Task: estimate the ML-r2SCAN+rVV10 result for Na2CrAgOsCl12 in P-1.
Answer: distance to the next valence band of its spin 0.076 eV

Task: estimate the ML-r2SCAN+U result for tetragonal SeGeRuO6 in P42nm.
Answer: distance to the next valence band of its spin 0.016 eV

Q: What does ML-r²SCAN give for monoclinic ThNpCu2S4 in P2/m?
A: The distance to the next valence band of its spin is 0.074 eV.

Task: estimate the ML-r²SCAN result for triclinic CrNa2F8 in P-1.
Answer: distance to the next valence band of its spin 0.077 eV

Q: What does ML-r2SCAN+rVV10 give for C10H14VLa2NaO8 in C2/c?
A: The distance to the next valence band of its spin is 0.004 eV.

Task: estimate the ML-r2SCAN+U result for CuGaO3 in P63.
Answer: distance to the next valence band of its spin 0.003 eV

Task: estimate the ML-r2SCAN+U result for Mn2V2O7 in Fd-3m.
Answer: distance to the next valence band of its spin 0.000 eV

Q: What does ML-r2SCAN+U give for monoclinic RuFe2PbO4 in C2/c?
A: The distance to the next valence band of its spin is 0.117 eV.

Task: estimate the ML-r2SCAN+U result for SrTi4MnO10 in Cmmm.
Answer: distance to the next valence band of its spin 0.040 eV

Task: estimate the ML-r²SCAN result for LiURuO6 in P-31c.
Answer: distance to the next valence band of its spin 0.006 eV

Q: What does ML-r2SCAN+rVV10 give for rhombohedral PuSBr2 in R3m?
A: The distance to the next valence band of its spin is 0.050 eV.

Task: estimate the ML-r2SCAN+rVV10 result for orthorhombic C13H9FeBrO5 in Imma.
Answer: distance to the next valence band of its spin 0.006 eV

Task: estimate the ML-r2SCAN+U+rVV10 result for monoclinic VMgGaI6 in C2.
Answer: distance to the next valence band of its spin 0.143 eV

Task: estimate the ML-r2SCAN+U result for tetragonal RuPbCrO6 in P42nm.
Answer: distance to the next valence band of its spin 0.004 eV

Q: What does ML-r2SCAN+U give for triclinic Mg2FeB2O6 in P-1?
A: The distance to the next valence band of its spin is 1.257 eV.

Q: What does ML-r2SCAN+U give for RaCoF6 in C2/m?
A: The distance to the next valence band of its spin is 0.070 eV.

Q: What does ML-r²SCAN give for trigonal IrCrBaO6 in P-31c?
A: The distance to the next valence band of its spin is 0.007 eV.

Task: estimate the ML-r2SCAN+rVV10 result for triclinic PuCdAg2Cl8 in P-1.
Answer: distance to the next valence band of its spin 0.108 eV

Q: What does ML-r2SCAN+rVV10 give for FrNpAl4Po2Te6 in P63/mmc?
A: The distance to the next valence band of its spin is 0.010 eV.

Task: estimate the ML-r2SCAN+U result for orthorhombic Mo4Mn4Y3Sr5Se24 in Pmn21.
Answer: distance to the next valence band of its spin 0.003 eV

Q: What does ML-r2SCAN+U give for monoclinic NbCoCa2O6 in P21/c?
A: The distance to the next valence band of its spin is 0.000 eV.

Q: What does ML-r²SCAN give for triclinic CrAg2F8 in P-1?
A: The distance to the next valence band of its spin is 0.078 eV.

Task: estimate the ML-r2SCAN+rVV10 result for hexagonal MnLi6Se4 in P63mc.
Answer: distance to the next valence band of its spin 0.008 eV

Q: What does ML-r2SCAN+U give for Ca2SiMoO6 in P1?
A: The distance to the next valence band of its spin is 0.082 eV.

Task: estimate the ML-r²SCAN result for ErIrH6 in P4/mnc.
Answer: distance to the next valence band of its spin 0.025 eV

Task: estimate the ML-r2SCAN+U result for triclinic MoLaSr2O6 in P-1.
Answer: distance to the next valence band of its spin 1.374 eV

Q: What does ML-r2SCAN+rVV10 give for C28H32NiP2S2 in P-1?
A: The distance to the next valence band of its spin is 0.345 eV.

Q: What does ML-r²SCAN give for triclinic CuPdZn2F8 in P-1?
A: The distance to the next valence band of its spin is 0.250 eV.

Task: estimate the ML-r2SCAN+rVV10 result for Rb3Sc3USe8 in R-3m.
Answer: distance to the next valence band of its spin 0.020 eV

Q: What does ML-r2SCAN+U give for IrNi2PrO6 in Cm?
A: The distance to the next valence band of its spin is 0.110 eV.

Task: estimate the ML-r²SCAN result for NaSr3Gd(VO4)3F in P-3.
Answer: distance to the next valence band of its spin 0.000 eV

Task: estimate the ML-r2SCAN+U result for Li3FeO4 in I-43m.
Answer: distance to the next valence band of its spin 0.005 eV